Approximate values from a learned model for materials that may not exist (not first-principles results).

Within ML-r2SCAN, hexagonal Ir2ZrGe (space group P63/mmc, hexagonal) is found to have an estimated band gap of 0.00 eV.
Li2Gd3U3CrTe21 (space group R-3) was studied in ML-r2SCAN+U, where its estimated band gap equals 0.00 eV.
Within ML-TASK, monoclinic Ga2SiS3 (space group P21/c, monoclinic) is found to have an estimated band gap of 2.28 eV.
orthorhombic Rb8GaNi6BO10 (space group Pmmn, orthorhombic) was studied in ML-r2SCAN+U, where its estimated band gap equals 1.19 eV.